{"formula": "YAlO3", "sg": "No. 185", "case": "H(i)", "xc": "ML-r²SCAN with HSE06 band edges", "remark": "further charges may be stable", "E(+1/0) - E_VBM [eV]": 3.89}
{"formula": "Ti2Pt2SnSi", "sg": "No. 6", "case": "B(Si)", "xc": "ML-r²SCAN with HSE06 band edges", "remark": "further charges may be stable", "E(+1/0) - E_VBM [eV]": 0.10}
{"formula": "FeSb3(PO4)6", "sg": "No. 146", "case": "V(Fe)", "xc": "ML-r²SCAN with HSE06 band edges", "remark": "further charges may be stable", "E(+1/0) - E_VBM [eV]": 1.24}
{"formula": "NaY2InS4", "sg": "No. 166", "case": "Mg(Na)", "xc": "ML-HSE06 hybrid DFT", "remark": "further charges may be stable", "E(+1/0) - E_VBM [eV]": 2.06}
{"formula": "BaSe", "sg": "No. 225", "case": "F(Se)", "xc": "ML-HSE06 hybrid DFT", "remark": "further charges may be stable", "E(+1/0) - E_VBM [eV]": 2.79}
{"formula": "Sc2TeSe2", "sg": "No. 71", "case": "I(Se)", "xc": "ML-r²SCAN+rVV10 with HSE06 band edges", "remark": "further charges may be stable", "E(+1/0) - E_VBM [eV]": 1.33}
{"formula": "Er2HfS5", "sg": "Pnma", "case": "Nb on Hf's site", "xc": "ML-DD-RSH-CAM", "remark": "further charges may be stable; 4f levels left out", "E(+1/0) - E_VBM [eV]": 1.20}
{"formula": "MgTiO3", "sg": "R3c", "case": "interstitial H", "xc": "ML-HSE06 hybrid DFT", "remark": "further charges may be stable", "E(+1/0) - E_VBM [eV]": 4.23}